ML-hybrid DFT (HSE06) predicts that triclinic K₃NS₂O₆·H₂O in #2 has an estimated band gap of 6.9 eV.

ML-hybrid DFT (HSE06) predicts that orthorhombic Cu₂SnPS₄F in #36 has an estimated band gap of 2.0 eV.

ML-HSEsol predicts that monoclinic LiBaSmN₂ in #10 (remark: 4f levels left out) has an estimated band gap of 1.4 eV.

ML-hybrid DFT (HSE06) gives orthorhombic Sr₃Zn₃Ni₂O₈ in #26 an estimated band gap of 2.7 eV.

ML-PBE0 predicts that monoclinic Ba₅Lu₂ZnO₉ in #9 has an estimated band gap of 5.0 eV.

ML-hybrid DFT (HSE06) gives orthorhombic Tl₆Si₃PtF₂₂ in #41 an estimated band gap of 4.4 eV.

ML-hybrid DFT (HSE06) predicts that tetragonal Sr₁₂Tl₃Sb₃S₄O₂₀ in #87 has an estimated band gap of 2.1 eV.

ML-hybrid DFT (HSE06) gives SrZnSe2 in R-3m an estimated band gap of 2.4 eV.

ML-hybrid DFT (HSE06) gives trigonal BaSr₂S₃ in #164 an estimated band gap of 3.2 eV.

ML-hybrid DFT (HSE06) gives orthorhombic Ca₃SbP in #51 an estimated band gap of 1.2 eV.

ML-hybrid DFT (HSE06) gives Ge4SiSb3 in R3m an estimated band gap of 0.0 eV.

ML-hybrid DFT (HSE06) predicts that orthorhombic Sr₂CuHfSe₅ in #36 has an estimated band gap of 0.0 eV.

ML-hybrid DFT (HSE06) gives triclinic Cs₃Fe₂AuAl₂H₁₂ in #2 an estimated band gap of 3.0 eV.

ML-hybrid DFT (HSE06) gives monoclinic NaCdCl₃ in #11 an estimated band gap of 5.0 eV.

ML-hybrid DFT (HSE06) gives monoclinic Ca₂CrTiO₆ in #12 an estimated band gap of 1.8 eV.

ML-hybrid DFT (HSE06) predicts that monoclinic RbKGeS₃ in #12 has an estimated band gap of 3.3 eV.